Neither calculated nor measured, every value below is a machine-learned model's estimate of what the named method would find. Some random noise has been added.

In the ML-estimated r²SCAN description of substitutional Sn at the plane of contact between Nb and Si(100) (remark: an idealized interface), the interfacial segregation energy is 0.10 eV.
Going by ML-estimated r²SCAN, the interface segregation energy (lowest-energy interface site minus semiconductor bulk site) for the Pd_i defect at the buried interface of Ga-covered Si(111) (remark: an idealized interface) should be -1.7 eV.
Within ML-estimated r²SCAN, the segregation energy (negative when the best interface site is more stable than a site inside the semiconductor) for a single Ta interstitial at the buried interface of Y3Si5-covered Ge(100) (remark: an idealized interface) comes to -3.28 eV.
This section concerns Al at a site normally held by Ge where C49-TiSi2 meets Ge(100) (remark: an idealized interface), whose segregation energy per dopant atom in ML-estimated r²SCAN is -0.77 eV.
Here the segregation energy per dopant atom for one P atom in place of a host Si atom at the interface of Si(110) with an overlayer of TaRh3 (remark: an idealized interface) is given by ML-estimated r²SCAN as -1.3 eV.
For a substitutional Zn atom in the interfacial region of Au2Ga/Si(100) (remark: an idealized interface), we find the ML-estimated r²SCAN bulk-to-interface transfer energy (dopant energy at the best interface site minus that in the semiconductor) to be -1.8 eV.
This section concerns Ge on a host lattice site at an interface site in the NiGe (MnP type)/Si(111) stack (remark: an idealized interface), whose segregation energy (final minus initial energy as the dopant leaves the semiconductor interior for the best interface site) in ML-estimated r²SCAN is about 0.0 eV.
Estimated dopant segregation energy (positive if the dopant prefers the semiconductor interior to every interface site) for the Cr_i defect sitting between the a-Ga0.7La0.3O1.5 film and the Si(100) surface (remark: an idealized interface; a learned potential made the glass) (ML-estimated r²SCAN): -0.19 eV.
ML-estimated r²SCAN predicts the bulk-to-interface segregation energy for a single Bi atom replacing Si at the interface that Si(110) forms with Nb3Sn (remark: an idealized interface) to be -1.1 eV.
At the ML-estimated r²SCAN level, the segregation energy (dopant energy at the best interface site minus that inside the semiconductor) for the F_i defect sitting between the YTe film and the Si(111) surface (remark: an idealized interface) is -3.0 eV.
According to ML-estimated r²SCAN, the dopant segregation energy (positive if the dopant prefers the semiconductor interior to every interface site) for Te on the Si sublattice at an interface site in the Zr5Pb3 (relaxed from COD 1522609)/Si(100) stack (remark: an idealized interface) equals about -2.5 eV.
